Surrogate-model predictions

crystal & functional & remark & work of separation [J/m²] \\
\hline
calcium fluoride (110)/Lu2WO6(001) junction & ML-predicted r²SCAN+rVV10 & - & 1.83 \\
P213 RhSi(100) on P6422 TaSi2(10-11) & ML-predicted r²SCAN+rVV10 & - & 3.37 \\
strontium(001)–rock salt-structured lithium fluoride (110) interface & ML-predicted r²SCAN+rVV10 & this method failed a lab check: a work of adhesion's change between two substrates & 0.48 \\
calcium(111)–calcite-structured magnesium carbonate (10−14) interface & ML-predicted r²SCAN+rVV10 & this method failed a lab check: a work of adhesion's change between two substrates & 0.59 \\
magnesium fluoride (110)/InGaO3(10-10) junction & ML-predicted r²SCAN+rVV10 & - & 0.62 \\
iridium(111)–tantalum nitride (11−20) (ε-TaN type) interface & ML-predicted r²SCAN+rVV10 & this method has passed no lab check, and failed one on pairs that react & 2.5 \\
sodium sulfide (110)/sodium telluride (111) junction & ML-predicted r²SCAN+rVV10 & - & 0.47 \\
P6322 Ni3N(10-11) on Pnma NiSi(001) & ML-predicted r²SCAN+rVV10 & - & 4.34 \\
I4/m Hf5Te4(100) on P-6m2 TaN(10-11) & ML-predicted r²SCAN+rVV10 & - & 1.52 \\
P-4m2 AlGaAs2(112) [zincblende (110)] on R-3 CaSnO3(10-14) & ML-predicted r²SCAN+rVV10 & - & 1.6 \\
CoPt(101)/tungsten monoboride (001) junction & ML-predicted r²SCAN+rVV10 & - & 4.45 \\
TiN(001) on RhSi(110) (FeSi structure) & ML-predicted r²SCAN+rVV10 & this method has passed no lab check, and failed one on pairs that react & 1.72 \\
Pm-3m VIr3(100) on Fm-3m BaO(100) & ML-predicted r²SCAN+rVV10 & this method failed a lab check: work of separation & 2.13 \\
iridium(100)/beryllium carbide (111) junction & ML-predicted r²SCAN+rVV10 & this method failed a lab check: work of separation & 3.17 \\
YRh2(110)/rhombohedral gallium oxide (10-11) junction & ML-predicted r²SCAN+rVV10 & this method failed a lab check: work of separation & 2.79 \\
tantalum(110)/Ni3Sn4(20-1) junction & ML-predicted r²SCAN+rVV10 & - & 3.32 \\
Co2FeAl(100)/iron platinum (100) junction & ML-predicted r²SCAN+rVV10 & - & 4.59 \\
vanadium monoboride (010)/TmMg(110) junction & ML-predicted r²SCAN+rVV10 & - & 3.52 \\
lithium arsenide (0001)/Gd3NbO7(100) junction & ML-predicted r²SCAN+rVV10 & - & 1.54 \\
Sn(100) on MgTiO3(10−14) (ilmenite structure) & ML-predicted r²SCAN+rVV10 & this method failed a lab check: a work of adhesion's change between two substrates & 0.48 \\
sodium bromide (100)/lithium nitride (10-10) junction & ML-predicted r²SCAN+rVV10 & - & 0.26 \\
chromium aluminum carbide (0001)/tungsten carbide (10-10) junction & ML-predicted r²SCAN+rVV10 & - & 5.9 \\
MnPd(001)/RbTbSe2(10-11) junction & ML-predicted r²SCAN+rVV10 & this method failed a lab check: work of separation & 0.95 \\
Pbam Y4C5(010) on R-3m KSmS2(10-14) & ML-predicted r²SCAN+rVV10 & this method failed a lab check: work of separation & 1.03 \\
silicon ditelluride (0001)/CaIr2P2(0001) junction & ML-predicted r²SCAN+rVV10 & this method failed a lab check: work of separation & 1.34 \\
YAg(100)/yttrium dodecaboride (100) junction & ML-predicted r²SCAN+rVV10 & - & 3.82 \\
Sr2ZnN2(001)/aluminum arsenide (110) junction & ML-predicted r²SCAN+rVV10 & - & 1.09 \\
InGaAs2(100) [zincblende (110)]/lanthanum oxychloride (001) junction & ML-predicted r²SCAN+rVV10 & - & 0.36 \\
β-MoTe2(001)/Ba4Ta2O9(0001) junction & ML-predicted r²SCAN+rVV10 & this method failed a lab check: work of separation & 0.37 \\
LuPd(111)/rhombohedral alumina(0001) junction & ML-predicted r²SCAN+rVV10 & this method failed a lab check: work of separation & 3.29 \\
CuAu3(100)/tricalcium tungstate (10-1) junction & ML-predicted r²SCAN+rVV10 & this method failed a lab check: work of separation & 1.24 \\
CoPt(001)/triiron aluminide (100) junction & ML-predicted r²SCAN+rVV10 & - & 4.99 \\